To the reader: each result here is what a machine-learned model estimates the named functional would give, not a calculation or measurement. Some random noise has been added.

Modelling one As atom in place of a host Si atom at the buried interface of osmium-covered SiGe (100) (remark: an idealized interface) with ML-estimated DFT-r2SCAN, one finds that the dopant segregation energy (positive if the dopant prefers the semiconductor interior to every interface site) is -0.68 eV.
Result for the Ag_i defect placed at the YPt2-on-silicon (110) interface (remark: an idealized interface), ML-estimated DFT-r2SCAN level, segregation energy per atom (most stable interface position minus a position inside the semiconductor): -1.33 eV.
ML-estimated DFT-r2SCAN | a single O interstitial placed at the platinum (fcc)-on-germanium (110) interface (remark: an idealized interface) | solute segregation energy (energy with the dopant at its preferred interface site less that with it in the semiconductor) | -0.8 eV
For an interface between La2Ni3 and silicon (110) containing Be substituting for Si (remark: an idealized interface), ML-estimated DFT-r2SCAN gives the energy of segregation (dopant at the optimal interface site minus dopant in the semiconductor) as about -1.26 eV.
Using ML-estimated DFT-r2SCAN, we find that the interfacial dopant segregation energy for the Ni_i defect at the boundary between silicon (110) and a film of molybdenum mononitride (rock salt) (remark: an idealized interface) is about -0.6 eV.
The ML-estimated DFT-r2SCAN result for the interface segregation energy (referenced to the dopant inside the semiconductor, negative if the best interface site attracts it) of interstitial Ru at the interface of zirconium disilicide on germanium (100) (remark: an idealized interface) is about -2.42 eV.
Q: What is the ML-estimated DFT-r2SCAN dopant segregation energy for the Ca5Ge3/germanium (100) heterointerface hosting Al occupying one Ge site (remark: an idealized interface)? A: -1.1 eV.
The ML-estimated DFT-r2SCAN data give the segregation energy (energy change on moving the dopant from inside the semiconductor to its most stable interface site) for interstitial Li at the junction of CaGe and silicon (110) (remark: an idealized interface) as -0.3 eV.
The ML-estimated DFT-r2SCAN number for the bulk-to-interface segregation energy of the Ta interstitial at an interface site in the Ni3Ge/silicon (110) stack (remark: an idealized interface) is about -2.79 eV.
When an extra Nb atom between lattice sites at the boundary between germanium (100) and a film of titanium disilicide (C54) (remark: an idealized interface) is treated with ML-estimated DFT-r2SCAN, the segregation energy (minimum dopant energy over interface sites minus its energy within the semiconductor) is -3.45 eV.
Method: ML-estimated DFT-r2SCAN; property: bulk-to-interface transfer energy (dopant energy at the best interface site minus that in the semiconductor); structure: calcium (fcc) on silicon (111) with the Sb_Si substitutional defect at the interface (remark: an idealized interface); value: -1.10 eV.
Result for one Fe atom in an interstitial position where a-ErLaO3 meets silicon (100) (remark: an idealized interface; a learned potential made the glass), ML-estimated DFT-r2SCAN level, segregation energy (final minus initial energy as the dopant leaves the semiconductor interior for the best interface site): -1.1 eV.
The ML-estimated DFT-r2SCAN number for the best-site segregation energy of an extra Zn atom between lattice sites at the boundary between silicon (110) and a film of Zr3Au (remark: an idealized interface) is about -1.65 eV.
The ML-estimated DFT-r2SCAN data give the bulk-to-interface segregation energy for the ruthenium/germanium (111) heterointerface hosting one Hf atom in an interstitial position (remark: an idealized interface) as -2.9 eV.
At the ML-estimated DFT-r2SCAN level, the dopant segregation energy (positive if the dopant prefers the semiconductor interior to every interface site) for an interface between LaZn (relaxed from COD 9008827) and silicon (100) containing a single Sn atom replacing Si (remark: an idealized interface) is -0.8 eV.
Our ML-estimated DFT-r2SCAN estimate of the dopant segregation energy (positive if the dopant prefers the semiconductor interior to every interface site) for Ni at an interstitial site at the interface that germanium (110) forms with iron germanide (FeSi type) (remark: an idealized interface) is -1.8 eV.
Note on an extra Co atom between lattice sites at the interface between Zr3Si2 and germanium (110) (remark: an idealized interface): interface segregation energy (lowest-energy interface site minus semiconductor bulk site) with ML-estimated DFT-r2SCAN is -2.5 eV.
